cubic Cd3Sr4Si3O13 (P-43n), (110) surface by ML-DFT-r2SCAN -> VBM depth below vacuum 4.78 eV
triclinic KP3 (P1) by ML-r2SCAN and HSE06 -> ε_s 7.8
tetragonal NiCo4MgSi2 (P4/mmm) by ML-DFT-r2SCAN -> formation energy per atom -0.25 eV/atom
monoclinic TiBiO3Br (C2/m) by ML-DFT-HSE06 -> predicted bandgap 3.53 eV
amorphous Zn0.42Ti0.31Y0.27O1.445 by ML-r2SCAN+rVV10 (remark: a learned potential made the glass) -> Young's modulus (Y) 108 GPa
rhombohedral IrLaBa3O6 (R-3c) by ML-DFT-r2SCAN (remark: without LO-TO splitting) -> ω_max(Γ) 534 cm^-1
Ca2PI(10-14) on top of Pt2Ge(10-11) by ML-r2SCAN+rVV10 (remark: this method failed a lab check) -> work of separation W_sep 1.64 J/m²
monoclinic C14H4N2O8Pb2 (C2/c) by ML-r2SCAN+rVV10 -> effective mass of holes 3.9 mₑ
monolayer phosphorene/Re(10-10) by ML-r2SCAN+rVV10 -> unrelaxed work of separation W_sep 4.82 J/m²
tetragonal Tc2Ra3O7 (I4/mmm) by ML-DFT-r2SCAN -> direction-averaged coefficient of linear thermal expansion (CLTE) at room temperature 8.8 ppm/K
cubic Rh2Co3Mn3 (Fd-3m) by ML-DFT-r2SCAN -> modulus of rigidity (G) 83 GPa
orthorhombic SrB2Se4 (Cccm), vacancy on the Sr sublattice (V_Sr), under the most favorable growth conditions for the defect by ML-r2SCAN+rVV10 with HSE06 band edges (remark: further charges may be stable) -> defect formation energy at mid-gap 0.87 eV
monoclinic AgNO2 (Cm), interchange of one N atom and one O atom, charge: 0 by ML-DFT-r2SCAN -> antisite pair formation energy (nearby sites) 3.47 eV
orthorhombic GdBaO2 (C222_1) by ML-DFT-PBEsol -> bulk modulus B 87 GPa
monoclinic Ba3Ge2Si2Te (P2_1/m) by ML-r2SCAN+rVV10 -> predicted bandgap 1.07 eV
film of Sb(0001) on HfC(110) by ML-r2SCAN+rVV10 (remark: this method failed a lab check) -> work of separation W_sep 2.11 J/m²
hexagonal ZnAuPd6 (P-6m2) by ML-DFT-r2SCAN -> modulus of rigidity (G) 38.6 GPa
film of K(110) on Ti-terminated Ti5Si3(10−11) by ML-r2SCAN+rVV10 (remark: this method failed a lab check) -> work of separation W_sep 0.96 J/m²
tetragonal Sr8P4H2O (I4/mmm), (001) surface, from the bulk band edges by ML-r2SCAN+rVV10 -> VBM depth below vacuum 3.53 eV
tetragonal Ga2SeS2 (I4_1md) by ML-rev-vdW-DF2 -> formation energy per atom -0.67 eV/atom
amorphous Si0.67Ti0.18Y0.15O1.925 by ML-r2SCAN+rVV10 (remark: a learned potential made the glass) -> Young's modulus (Y) 73 GPa
monoclinic Mo2SrO7 (P2_1/c) by ML-DFT-r2SCAN -> predicted bandgap 3.97 eV
trigonal Nb2RhRb3O8 (P-3m1) by ML-DFT-r2SCAN -> conduction-band effective mass 2.51 mₑ
hexagonal AlZnLa3S7 (P6_3), Si-for-Al substitution (Si_Al) by ML-r2SCAN with HSE06 band edges (remark: further charges may be stable) -> (0/+) CTL above the VBM 2.70 eV